# Approximate values from a learned model for possibly hypothetical materials (not calculations)

1. amorphous Ge23As10Te67: ML-r²SCAN+D3 (remark: a learned potential made the glass) predicted band gap excluding tail states 0.95 eV
2. non-crystalline silicon titanium oxynitride (Ti/(Si+Ti) = 0.34, N/(N+O) = 0.35): ML-HSE06 (remark: a learned potential made the glass) predicted energy gap including band tails 2.98 eV
3. non-crystalline silicon aluminum hafnium oxynitride (Al/(Si+Al+Hf) = 0.18, Hf/(Si+Al+Hf) = 0.04, N/(N+O) = 0.3): ML-r2SCAN (remark: a learned potential made the glass) predicted energy gap including band tails 3.43 eV
4. non-crystalline aluminum silicon lanthanum oxynitride (Si/(Al+Si+La) = 0.25, La/(Al+Si+La) = 0.03, N/(N+O) = 0.4): ML-r2SCAN (remark: a learned potential made the glass) predicted energy gap including band tails 3.09 eV
5. amorphous La40Al31As20Ta9 oxide: ML-r2SCAN (remark: a learned potential made the glass) predicted energy gap including band tails 4.09 eV
6. non-crystalline Ga<sub>0.37</sub>As<sub>0.52</sub>S<sub>0.11</sub>: ML-HSE06 (remark: a learned potential made the glass) predicted band gap excluding tail states 1.98 eV
7. non-crystalline As<sub>0.16</sub>Se<sub>0.84</sub>: ML-r²SCAN+D3 (remark: a learned potential made the glass) predicted band gap excluding tail states 1.61 eV
8. non-crystalline Ge<sub>0.27</sub>As<sub>0.38</sub>Te<sub>0.11</sub>Se<sub>0.24</sub>: ML-HSE06 (remark: a learned potential made the glass) predicted band gap excluding tail states 1.62 eV